At the ML-r2SCAN level, the (100) surface plane of Ba$_2$GeO$_3$ in P2$_1$3 shows an ionization energy of 3.1 eV.
According to ML-r2SCAN+rVV10, the (100) surface plane of Rb$_2$ZrSe$_3$ in P2$_1$/c has an ionization energy of 3.1 eV.
According to ML-r2SCAN+rVV10, the (100) surface of InCS in Pbam has an ionization energy of 6.0 eV.
At the ML-r2SCAN level, the (11$\bar{2}$0) surface plane of ordered Ge$_{0.1}$Sn$_{0.9}$C in P3m1 shows an ionization energy of 5.0 eV.
At the ML-r2SCAN+rVV10 level, the (010) surface of Rb3CeSc2S6 in C2/m shows an ionization energy of 2.3 eV.
At the ML-r2SCAN+U level, the (201) surface plane of CrWO$_4$ in Cmmm shows an ionization energy of 5.6 eV.
According to ML-r2SCAN+U+rVV10, the (1$\bar{1}$1) surface plane of TiVO$_4$(OH) in P$\bar{1}$ has an ionization energy of 7.8 eV.
According to ML-r2SCAN+U, the (112) surface plane of AlO(NO$_3$) in P2$_1$/c has an ionization energy of 8.2 eV.
At the ML-r2SCAN level, the (0001) surface plane of Tl$_2$GeSe$_3$ in P6$_3$/mmc shows an ionization energy of 4.8 eV.
At the ML-r2SCAN+rVV10 level, the (11$\bar{2}$0) surface plane of Rb$_2$Sc$_4$BSeCl$_{13}$ in P3m1 shows an ionization energy of 5.7 eV.
According to ML-r2SCAN+rVV10, the (100) surface plane of CuHg$_2$BS$_4$ in Pmn2$_1$ has an ionization energy of 5.4 eV.
At the ML-r2SCAN+rVV10 level, the (110) surface plane of Ca$_4$SnAs$_4$ in P$\bar{4}$3n shows an ionization energy of 3.6 eV.
According to ML-r2SCAN+rVV10, the (100) surface plane of (C$_2$SF$_7$)(TlF$_6$) in P2$_1$/c has an ionization energy of 9.1 eV.
According to ML-r2SCAN, the (001) surface plane of ordered Ge$_{0.5}$Si$_{0.5}$O$_2$ in P$\bar{4}$2$_1$m has an ionization energy of 7.5 eV.
According to ML-r2SCAN, the (11-20) surface of LiAlC in R-3m has an ionization energy of 3.6 eV.
According to ML-r2SCAN, the (321) surface plane of Nd$_3$Cu$_3$Sb$_4$ in I$\bar{4}$3d (remark: 4f levels left out) has an ionization energy of 4.2 eV.
At the ML-r2SCAN+U+rVV10 level, the (001) surface plane of DyV$_8$O$_{12}$ in C2/c (remark: 4f levels left out) shows an ionization energy of 3.8 eV.
At the ML-r2SCAN level, the (001) surface plane of LiAl$_3$O$_5$ in P2$_1$ shows an ionization energy of 6.8 eV.
According to ML-r2SCAN+rVV10, the (10-17) surface of Bi2OF4 in R-3m has an ionization energy of 6.9 eV.
At the ML-r2SCAN+rVV10 level, the (10-14) surface of Sr2MgZnS4 in R-3m shows an ionization energy of 4.9 eV.
According to ML-r2SCAN, the (001) surface of CaTi4N6 in P2/m has an ionization energy of 2.1 eV.
According to ML-r2SCAN+rVV10, the (001) surface of In9Bi3As4Se12 in P21/m has an ionization energy of 5.6 eV.
At the ML-r2SCAN+rVV10 level, the (001) surface plane of MgBi$_2$S$_4$ in Pnma shows an ionization energy of 6.0 eV.
At the ML-r2SCAN level, the (100) surface plane of Ta$_{15}$Ga$_6$AgO$_{47}$ in P1 shows an ionization energy of 6.7 eV.
According to ML-r2SCAN, the (103) surface plane of Na$_2$HgGeS$_4$ in I$\bar{4}$2m has an ionization energy of 5.4 eV.
According to ML-r2SCAN+rVV10, the (100) surface plane of CsAuSi in Cmce has an ionization energy of 1.8 eV.
At the ML-r2SCAN level, the (001) surface plane of Li$_2$BeSnS$_4$ in I$\bar{4}$2m shows an ionization energy of 5.0 eV.
According to ML-r2SCAN, the (120) surface plane of Ga$_2$O$_3$ in Pna2$_1$ has an ionization energy of 7.1 eV.
At the ML-r2SCAN level, the (10$\bar{1}$0) surface plane of Lu$_2$HgGa$_2$O$_7$ in P6$_3$mc shows an ionization energy of 5.9 eV.
According to ML-r2SCAN, the (120) surface plane of Ge$_2$As$_2$S$_7$ in Fdd2 has an ionization energy of 6.0 eV.
According to ML-r2SCAN, the (010) surface plane of Sn$_{11}$RuO$_{24}$ in Pmmm has an ionization energy of 6.7 eV.
At the ML-r2SCAN level, the (210) surface plane of ZrO$_2$ in Pbca shows an ionization energy of 7.0 eV.